Values estimated by a neural network (not calculations).

With ML-r2SCAN and r2SCAN+rVV10, we obtain for SnSeS5 (P1, #1) an electronic part of the relative permittivity (ε_el) of 5.53.

With ML-DFT-r2SCAN, we obtain for amorphous (Y2O3)0.58(B2O3)0.26(Al2O3)0.16 (remark: a learned potential made the glass) an ε_s of 13.5.

Calculations on Se vacancy in MoWSe3O2 (P-6m2) with ML-DD-RSH-CAM (remark: further charges may be stable) yield a trap level E_t − E_v (0/-) of 1.13 eV.

Calculations on TiPtAg(40-1) (C2/m, #12) with ML-DFT-r2SCAN yield a specific surface energy of 1.56 J/m².

With ML-r2SCAN+rVV10, we obtain for Pa3Nb2H5O10 (R3m, #160) a hole eff. mass of 2.92 m_e.

Calculations on a film of Ti(0001) [P6_3/mmc] on TeO3(01-12) [R-3c], coincidence cell 4 with ML-r2SCAN+rVV10 with HSE06 band edges (remark: this method failed a lab check) yield an E_c − E_F at the interface of -0.07 eV.

Calculations on Cu6NWS8 (P6_3mc, #186) with ML-DFT-r2SCAN yield a formation energy of -0.28 eV/atom.

With ML-HSE06 + spin-orbit coupling, we obtain for an In0.875Al0.125As/Hg0.0625Zn0.9375S0.125Te0.875 heterostructure, (001) orientation, at the in-plane lattice constant of AlAs0.25Sb0.75 (remark: this method failed a lab check) an E_c(Hg0.0625Zn0.9375S0.125Te0.875) - E_c(In0.875Al0.125As) of 1.10 eV.

Calculations on a SrHfO3/La0.5Bi0.5ScO3 heterostructure, (001) orientation, at the in-plane lattice constant of BiSc0.75In0.25O3 with an ML model of a dielectric-dependent hybrid + spin-orbit coupling (remark: this method failed a lab check) yield an E_v(SrHfO3) - E_v(La0.5Bi0.5ScO3) of -1.23 eV.

With ML-r2SCAN+rVV10, we obtain for amorphous Se71S29 (at.%) (remark: a learned potential made the glass) an E of 10.6 GPa.

Calculations on a La(111) coating on NaF(001) with ML-r2SCAN+rVV10 with HSE06 band edges yield an E_c − E_F at the interface of 1.92 eV.

Calculations on MgRh2Ga (Cmce) with ML-DFT-r2SCAN yield a formation energy of -0.68 eV/atom.